{"formula": "chalcopyrite MgGeAs2(001)/full-Heusler Co2FeAl(100)", "xc": "ML-r2SCAN+rVV10", "remark": "this method failed a lab check", "work of separation [J/m²]": 3.1}
{"formula": "Ge3As2Te6", "sg": "P4/nbm", "case": "(100) surface", "xc": "ML-r2SCAN", "surface energy [J/m2]": 0.2}
{"formula": "Al2TlRbTe3(111) surface", "sg": "P2/m, No. 10", "xc": "ML-r2SCAN+rVV10", "surface energy [J/m2]": 0.3}
{"formula": "Au5Sn on InP(100)", "xc": "ML-r2SCAN", "interface energy [J/m²]": 0.3}